Estimated by a model fitted to DFT

| Formula | Functional | Remark | Ideal work of separation [J/m²] |
|---|---|---|---|
| cubic CoAl(111) on top of hexagonal WC(101̄1) | surrogate r2SCAN+rVV10 | - | 4.83 |
| CoAl(110) coating on Mo-terminated Mo₃Si(110) | surrogate r2SCAN+rVV10 | this method has passed no lab check, and failed one on pairs that react | 4.49 |
| Pm-3m ZrIr3(110) on Immm Ti3B4(001) | surrogate r2SCAN+rVV10 | - | 5.15 |
| hexagonal Zr₃Al₃C₅(0001) on top of tetragonal AlInAs₂(100) [zincblende (110)] | surrogate r2SCAN+rVV10 | this method failed a lab check: work of separation | 1.72 |
| tetragonal Hf₃Si₂(100) on top of orthorhombic RuSb₂(010) | surrogate r2SCAN+rVV10 | this method failed a lab check: work of separation | 2.33 |
| tetragonal PbTiO₃(210) on top of cubic Mg₃NF₃(100) | surrogate r2SCAN+rVV10 | - | 1.61 |
| hexagonal Ru(0001) on top of cubic Nb₃Ge(111) | surrogate r2SCAN+rVV10 | - | 4.49 |
| hexagonal YCu₅(112̄1) on top of tetragonal AgAlS₂(110) | surrogate r2SCAN+rVV10 | this method failed a lab check: work of separation | 1.65 |